These calculated values have been blurred a little, so none is exact.

Density functional theory with approximate DFT (r2SCAN) puts the energy barrier for migration within the (0 0 1) plane for diffusion of the Sc(Y)-Vac(Y) complex in rhombohedral YOF (charge state -3) at about 3.13 eV.
Approximate DFT (r2SCAN) predicts the relative energy (In site in bulk-like In₀.₂₅Ga₀.₇₅N vs. main interface site) for Mg substituting for Ga or In at the In₀.₂₅Ga₀.₇₅N/GaN(0001) interface (2.85×10¹⁴ per cm²) to be -0.1 eV.
With the approximate hybrid DFT (HSE06) functional, the association energy for neutral defects (isolated defects minus complex) for the Be(Ga)–Be(Ga) pair in CuAu-I ordered InGaAs₂ (an ordered alloy) (remark: Be_Ga–Be_Ga(-2) can rearrange into a lower defect) works out to -0.2 eV.
Using approximate DFT (r2SCAN), we find that the association energy for (Li(Zn)-N(O))⁻ formed from Li(Zn)⁻ + N(O)⁰ (isolated defects minus complex) for the N(O)–Li(Zn) pair in InGaZnO₄ (P2/m, No. 10, an ordered alloy) is about 0.5 eV.
Going by approximate DFT (r2SCAN), the unrelaxed work of separation for largely disordered AlPt on amorphous HfO2 with 2 O/nm² between them (remark: a learned potential made the glass) should be about 3.2 J/m2.
For a system consisting of the Nb₂Se₃/Si(111) interface (remark: this method failed its lab check), the approximate r2SCAN with HSE06 band edges Schottky barrier to the valence band is 0.61 eV.
For the Al₀.₂₅Ga₀.₇₅As/GaAs(001) interface, approximate DFT (r2SCAN) gives the valence band offset (Al₀.₂₅Ga₀.₇₅As relative to GaAs) as -0.1 eV.
The entry for In migration by the interstitial mechanism in Si3N4 (P63/m, β-phase, charge +1) records the approximate hybrid DFT (HSE06) migration energy along [0 0 1] as about 0.0 eV.
Approximate hybrid DFT (HSE06) | the Vac(O)–Zn(Al) pair in alpha-Al₂O₃ | E_CBM - E(2+/+) | about 7.7 eV
Method: approximate hybrid DFT (HSE06); property: impurity transfer energy from bulk GaAs to bulk In₀.₂₅Ga₀.₇₅As; structure: the In₀.₂₅Ga₀.₇₅As/GaAs(001) heterostructure with an interfacial As atom replaced by Se (1.56×10¹⁴ per cm²); value: -0.20 eV.
Turning to diffusion of the Fe(Y)-Vac(Y) complex in rhombohedral YOF (charge state -3, unpaired electrons: 5), the approximate DFT (r2SCAN) 3D migration energy Em (upper bound) amounts to about 3.93 eV.
Approximate DFT (r2SCAN) | diffusion of the Pt(Ag)-Vac(Ag) complex in fcc Ag | activation energy of diffusion | about 1.98 eV
For the association energy for neutral defects (isolated defects minus complex) of the Sn(Si)–N(Si) pair in diamond cubic Si, approximate hybrid DFT (HSE06) yields about 0.7 eV.
